ML-r2SCAN with HSE06 band edges predicts that a Te_Si center in monoclinic Cu₂SiTe₃ in Cc (at the allowed chemical potentials that minimize its formation energy) (remark: further charges may be stable) has an energy of defect formation with the Fermi level at the gap centre of 1.6 eV. ML-r2SCAN with HSE06 band edges predicts that a Mgᵢ center in orthorhombic O₃Rh₂ in Pbcn (at the allowed chemical potentials that minimize its formation energy) (remark: further charges may be stable) has an energy of defect formation with the Fermi level at the gap centre of 5.0 eV. ML-r2SCAN with HSE06 band edges gives a Sᵢ center in orthorhombic BeCdS₂ in Pna2₁ (at the allowed chemical potentials that minimize its formation energy) (remark: further charges may be stable) an energy of defect formation with the Fermi level at the gap centre of 2.1 eV. ML-r2SCAN with HSE06 band edges gives a Vac_Tl center in trigonal GaO₈P₂Tl in P3̄ (at the allowed chemical potentials that minimize its formation energy) (remark: further charges may be stable) an energy of defect formation with the Fermi level at the gap centre of 4.4 eV. an ML model of the study of a defect (r2SCAN, against HSE06's band edges) gives an Al_Ti center in tetragonal O₃PbTi in I4/m (remark: further charges may be stable) an energy of formation of the defect with the Fermi energy at the gap centre, in the growth limit that favours it of 0.3 eV. ML-r2SCAN+rVV10 with HSE06 band edges gives Se on Te's site in SbSiTe3 in R-3 (in the growth that favours it most) (remark: further charges may be stable) an energy of defect formation with the Fermi level at the gap centre of 0.1 eV. an ML model of the study of a defect (r2SCAN, against HSE06's band edges) predicts that a Cdᵢ center in orthorhombic Mg₂O₃Zn in Cmc2₁ (remark: further charges may be stable) has an energy of formation of the defect with the Fermi energy at the gap centre, in the growth limit that favours it of 3.0 eV. an ML model of the study of a defect (r2SCAN, against HSE06's band edges, with one trapped carrier's self-interaction removed) predicts that interstitial Cu in MgZrO3 in R3c (remark: further charges may be stable) has an energy of formation of the defect with the Fermi energy at the gap centre, in the growth limit that favours it of 2.8 eV. ML-r2SCAN with HSE06 band edges predicts that O vacancy in Ca2Y2O5 in C2/m (in the growth that favours it most) (remark: further charges may be stable) has an energy of defect formation with the Fermi level at the gap centre of -0.9 eV. ML-r2SCAN+rVV10 with HSE06 band edges predicts that a U_Cu center in monoclinic Cu₂O₃U in C2/m (at the allowed chemical potentials that minimize its formation energy) (remark: further charges may be stable) has an energy of defect formation with the Fermi level at the gap centre of 3.7 eV. ML-r2SCAN with HSE06 band edges predicts that Zr vacancy in HfZr3O8 in P1 (in the growth that favours it most) (remark: further charges may be stable) has an energy of defect formation with the Fermi level at the gap centre of 2.3 eV. ML-r2SCAN+rVV10 with HSE06 band edges gives Ag vacancy in TlAgZn2Se4 in I-42m (in the growth that favours it most) (remark: further charges may be stable) an energy of defect formation with the Fermi level at the gap centre of 0.4 eV. ML-r2SCAN with HSE06 band edges gives an Ag_Sb center in tetragonal AgGeS₄Sb in I4̄ (at the allowed chemical potentials that minimize its formation energy) (remark: further charges may be stable) an energy of defect formation with the Fermi level at the gap centre of 0.6 eV. ML-r2SCAN with HSE06 band edges gives an In_S center in tetragonal Cu₂Li₂S₄Ti in I4̄2m (at the allowed chemical potentials that minimize its formation energy) (remark: further charges may be stable) an energy of defect formation with the Fermi level at the gap centre of 3.6 eV. ML-r2SCAN with HSE06 band edges predicts that Ag on Al's site in AgAlSe2 in I-42d (in the growth that favours it most) (remark: further charges may be stable) has an energy of defect formation with the Fermi level at the gap centre of 0.8 eV. ML-r2SCAN with HSE06 band edges predicts that Al vacancy in Ba3YAl4NO9 in P-1 (in the growth that favours it most) (remark: further charges may be stable) has an energy of defect formation with the Fermi level at the gap centre of 4.4 eV. an ML model of the study of a defect (r2SCAN+rVV10, against HSE06's band edges) gives interstitial H in Cu2ZnGeTe3S in Cm (remark: further charges may be stable) an energy of formation of the defect with the Fermi energy at the gap centre, in the growth limit that favours it of 1.7 eV. ML-r2SCAN+rVV10 with HSE06 band edges predicts that a N_Se center in monoclinic Se₃Zr in P2₁/m (at the allowed chemical potentials that minimize its formation energy) (remark: further charges may be stable) has an energy of defect formation with the Fermi level at the gap centre of 2.7 eV. an ML model of the study of a defect (r2SCAN, against HSE06's band edges) gives a Naᵢ center in tetragonal HfO₄Si in I4₁/a (remark: further charges may be stable) an energy of formation of the defect with the Fermi energy at the gap centre, in the growth limit that favours it of 3.9 eV. ML-r2SCAN with HSE06 band edges predicts that a F_O center in monoclinic Ba₃Ga₂O₇Sr in P2₁/c (at the allowed chemical potentials that minimize its formation energy) (remark: further charges may be stable) has an energy of defect formation with the Fermi level at the gap centre of 0.2 eV. ML-r2SCAN+rVV10 with HSE06 band edges predicts that a Si_Al center in monoclinic Al₂BaSe₄ in Cc (at the allowed chemical potentials that minimize its formation energy) (remark: further charges may be stable) has an energy of defect formation with the Fermi level at the gap centre of 0.7 eV. an ML model of the study of a defect (r2SCAN, against HSE06's band edges) predicts that a Ni_Cu center in enargite-type Cu₃PS₄ (remark: further charges may be stable) has an energy of formation of the defect with the Fermi energy at the gap centre, in the growth limit that favours it of 0.7 eV. an ML model of the study of a defect (r2SCAN, against HSE06's band edges) gives interstitial Ni in RhNbO4 in P2/c (remark: further charges may be stable) an energy of formation of the defect with the Fermi energy at the gap centre, in the growth limit that favours it of 1.9 eV. ML-r2SCAN with HSE06 band edges gives a N_S center in trigonal CdMg₃S₄ in P3̄ (at the allowed chemical potentials that minimize its formation energy) (remark: further charges may be stable) an energy of defect formation with the Fermi level at the gap centre of 2.7 eV. ML-r2SCAN with HSE06 band edges predicts that a Te_Sb center in tetragonal FePtSb₂Ti₂ in I4̄2d (at the allowed chemical potentials that minimize its formation energy) (remark: further charges may be stable) has an energy of defect formation with the Fermi level at the gap centre of 0.6 eV. ML-r2SCAN with HSE06 band edges gives an Oᵢ center in rhombohedral Hf₂KO₁₂V₃ in R3̄c (at the allowed chemical potentials that minimize its formation energy) (remark: further charges may be stable) an energy of defect formation with the Fermi level at the gap centre of 2.3 eV. an ML model of the study of a defect (r2SCAN, against HSE06's band edges) predicts that Cr on Cu's site in Cu2HgGeTeS3 in Cm (remark: further charges may be stable) has an energy of formation of the defect with the Fermi energy at the gap centre, in the growth limit that favours it of 1.4 eV. ML-r2SCAN with HSE06 band edges gives a Mg_Y center in rhombohedral InO₆Y₃ in R3̄ (at the allowed chemical potentials that minimize its formation energy) (remark: further charges may be stable) an energy of defect formation with the Fermi level at the gap centre of 0.8 eV. ML-r2SCAN with HSE06 band edges predicts that an As_Si center in barium tetragermanate-type BaO₉Si₄ in P321 (at the allowed chemical potentials that minimize its formation energy) (remark: further charges may be stable) has an energy of defect formation with the Fermi level at the gap centre of 1.2 eV. ML-r2SCAN with HSE06 band edges gives an Asᵢ center in triclinic Ag₂AsMnO₆ in P1̄ (at the allowed chemical potentials that minimize its formation energy) (remark: further charges may be stable) an energy of defect formation with the Fermi level at the gap centre of 3.4 eV. ML-r2SCAN+rVV10 with HSE06 band edges gives F on Se's site in InSbSe3 in Pnma (in the growth that favours it most) (remark: further charges may be stable) an energy of defect formation with the Fermi level at the gap centre of 0.3 eV. ML-r2SCAN with HSE06 band edges gives Ge vacancy in Al9Ga4Cu3Ge2S6 in P-1 (in the growth that favours it most) (remark: further charges may be stable) an energy of defect formation with the Fermi level at the gap centre of 2.1 eV.